These calculated values have been blurred a little, so none is exact

Hf on In's site next to Zn on Ga's site in InGaZnO4 [P2/m] (an ordered alloy) was studied in approximate hybrid DFT (HSE06), where its E_bind (positive if bound) for neutral defects equals 2.97 eV.
Al on Zr's site next to Al on Zr's site in HfZrO4 [Pc] (an ordered alloy) was studied in approximate hybrid DFT (HSE06), where its E_bind (positive if bound) for EF = Ev + Eg/2 equals 0.19 eV.
Within approximate hybrid DFT (HSE06), an Y–H defect pair (Y_Hf–H_i) in monoclinic HfO2 is found to have an E_bind (positive if bound) for n-type limit, EF = Ec of -0.01 eV.
A Li–vacancy defect pair (Li_Ga–V_O) in beta-Ga2O3 [C2/m, no. 12] was studied in approximate hybrid DFT (HSE06), where its E_bind (positive if bound) for (Li_Ga–V_O)[0] formed from Li_Ga[-2] + V_O[+2] equals 2.7 eV.
Within approximate hybrid DFT (HSE06), B on Si's site next to C on Si's site in β-Si3N4 [P63/m] (remark: some electrons of B_Si–C_Si(-4) may be the host's own; B_Si–C_Si(-4) may not be converged) is found to have an E_bind (positive if bound) for (B_Si–C_Si)[-4] formed from B_Si[-1] + C_Si[-3] of -0.68 eV.
Bi on Si's site next to Ge on Si's site in diamond cubic Si [Fd-3m] was studied in approximate hybrid DFT (HSE06), where its E_bind (positive if bound) for EF = Ev + Eg/2 equals -0.29 eV.
An Al–vacancy defect pair (Al_Ga–V_Ga) in GaN was studied in approximate hybrid DFT (HSE06), where its E_bind (positive if bound) for EF = Ev + Eg/2 equals 0.06 eV.
A F–Ga defect pair (F_O–Ga_Ge) in rutile GeO2 [P4_2/mnm, no. 136] was studied in approximate hybrid DFT (HSE06), where its E_bind (positive if bound) for (F_O–Ga_Ge)[0] formed from F_O[+1] + Ga_Ge[-1] equals 1.22 eV.
Within approximate hybrid DFT (HSE06), a Ta–vacancy defect pair (Ta_Mo–V_Mo) in 2H-MoS2 is found to have an E_bind (positive if bound) for (Ta_Mo–V_Mo)[0] formed from Ta_Mo[-1] + V_Mo[0] + h⁺ of 0.17 eV.
A Ga–In defect pair (Ga_Cd–In_Cd) in CdTe was studied in approximate hybrid DFT (HSE06), where its E_bind (positive if bound) for EF = Ev + Eg/2 equals -0.34 eV.
A Cl–Hf defect pair (Cl_O–Hf_Zr) in monoclinic ZrO2 [P2_1/c, no. 14] was studied in approximate hybrid DFT (HSE06), where its E_bind (positive if bound) for (Cl_O–Hf_Zr)[0] formed from Cl_O[0] + Hf_Zr[0] equals 0.09 eV.
A Be–S defect pair (Be_Si–S_C) in 4H-SiC was studied in approximate hybrid DFT (HSE06), where its E_bind (positive if bound) for neutral defects equals 7.29 eV.
An Y–Y defect pair (Y_Al–Y_Al) in α-Al2O3 [R-3c, no. 167] was studied in approximate hybrid DFT (HSE06), where its E_bind (positive if bound) for (Y_Al–Y_Al)[0] formed from Y_Al[0] + Y_Al[0] equals -0.31 eV.
A P–vacancy defect pair (P_Si–V_Hf) in HfSiO4 [I4_1/amd, no. 141] was studied in approximate hybrid DFT (HSE06) (remark: the host may rearrange around P_Si–v_Hf(+2); P_Si–v_Hf can rearrange into a lower defect; the host may rearrange around v_Hf(+1)), where its E_bind (positive if bound) for (P_Si–V_Hf)[+2] formed from P_Si[+1] + V_Hf[+1] equals 0.35 eV.
Within approximate hybrid DFT (HSE06), a H–H defect pair (H_i–H_i) in quartz (SiO2) [P3_221, no. 154] is found to have an E_bind (positive if bound) for EF = Ev + Eg/2 of 1.55 eV.
Within approximate hybrid DFT (HSE06), a Zr–N defect pair (Zr_Al–N_i) in AlN is found to have an E_bind (positive if bound) for (Zr_Al–N_i)[-2] formed from Zr_Al[-1] + N_i[-1] of 3.09 eV.
A C–vacancy defect pair (C_B–V_B) in h-BN was studied in approximate hybrid DFT (HSE06) (remark: v_B can rearrange into a lower defect), where its E_bind (positive if bound) for (C_B–V_B)[-1] formed from C_B[0] + V_B[-1] equals 2.47 eV.
Within approximate hybrid DFT (HSE06), a W–H defect pair (W_In–H_i) in bixbyite In2O3 [Ia-3, no. 206] is found to have an E_bind (positive if bound) for EF = Ev + Eg/2 of -0.77 eV.
Within approximate hybrid DFT (HSE06), a Ga–P defect pair (Ga_Ge–P_Ge) in Ge is found to have an E_bind (positive if bound) for neutral defects of 1.66 eV.
Within approximate hybrid DFT (HSE06), N on O's site next to Sc on Mg's site in MgO [Fm-3m] is found to have an E_bind (positive if bound) for EF = Ev + Eg/2 of 0.91 eV.